Estimates for ideal, clean interfaces

| compound | functional | remark | separation work [J m-2] |
|---|---|---|---|
| cubic LaRh2 (100) deposited on spinel MgSc2S4 (100) | surrogate r2SCAN+rVV10 | this method failed a lab check: work of separation | 1.97 |
| TaN (10-11) (P-62m) deposited on trigonal SiTe2 (01-11) | surrogate r2SCAN+rVV10 | - | 1.59 |
| P63/m Nb3Se4(10-10) on P213 RuGe(110) | surrogate r2SCAN+rVV10 | this method failed a lab check: work of separation | 1.58 |
| hexagonal YSi2 (10-10) deposited on rhombohedral Ba3Nb2O8 (01-12) | surrogate r2SCAN+rVV10 | this method failed a lab check: work of separation | 0.63 |
| P63/mmc Zn(0001) on R-3m Sb2Te3(0001) | surrogate r2SCAN+rVV10 | this method failed a lab check: work of separation | 0.47 |
| P-3m1 SnS2(0001) on Pmn21 Cu3AsS4(010) | surrogate r2SCAN+rVV10 | - | 0.35 |
| GdFeO3-type SrRuO3 (010) deposited on α-Tl (0001) | surrogate r2SCAN+rVV10 | - | 1.34 |
| inverse perovskite Ti3InN (111) deposited on ε-GaSe (0001) | surrogate r2SCAN+rVV10 | this method failed a lab check: work of separation | 1.07 |
| orthorhombic LaInO3 (110) deposited on trigonal GeO2 (10-10) | surrogate r2SCAN+rVV10 | - | 2.11 |
| P6/mmm LaGa2(10-12) on F-43m ZnSe(110) | surrogate r2SCAN+rVV10 | this method failed a lab check: work of separation | 1.14 |
| R3m NiS(10-11) on Cmce P(010) | surrogate r2SCAN+rVV10 | this method failed a lab check: work of separation | 0.47 |
| hexagonal TaB2 (10-11) deposited on bixbyite Ho2O3 (110) | surrogate r2SCAN+rVV10 | this method failed a lab check: work of separation | 1.46 |
| hexagonal VB2 (10-11) deposited on hexagonal CaAgP (10-10) | surrogate r2SCAN+rVV10 | this method failed a lab check: work of separation | 2.1 |
| monoclinic CoGe (110) deposited on hexagonal Zr (10-11) | surrogate r2SCAN+rVV10 | - | 4.53 |
| SiC (100) (F-43m) deposited on cubic Rb2Te (111) | surrogate r2SCAN+rVV10 | - | 0.29 |
| hexagonal Ta2AlC (0001) deposited on cubic Nb3Pt (100) | surrogate r2SCAN+rVV10 | - | 5.39 |
| P-3m1 Ag2F(10-10) on F-43m GaAs(110) | surrogate r2SCAN+rVV10 | this method failed a lab check: work of separation | 1.48 |
| orthorhombic Pd3Te2 (021) deposited on anti-ThCr2Si2-type Gd2BiO2 (001) | surrogate r2SCAN+rVV10 | - | 2.45 |
| rhombohedral Bi (01-12) deposited on body-centered cubic V (110) | surrogate r2SCAN+rVV10 | - | 2.66 |
| tetragonal TiH2 (101) deposited on rhombohedral LaAlO3 (11-20) | surrogate r2SCAN+rVV10 | this method failed a lab check: work of separation | 1.19 |
| orthorhombic Ni2Si (100) deposited on tetragonal NbRu (110) | surrogate r2SCAN+rVV10 | - | 4.38 |
| orthorhombic BaCO3 (001) deposited on tetragonal Ba4Sb2O (101) | surrogate r2SCAN+rVV10 | - | 0.62 |
| δ-TaNi3 (100) deposited on hexagonal La10Si8O3 (10-10) | surrogate r2SCAN+rVV10 | - | 2.95 |
| R-3m B(01-12) on R-3c AlF3(01-12) | surrogate r2SCAN+rVV10 | - | 1.87 |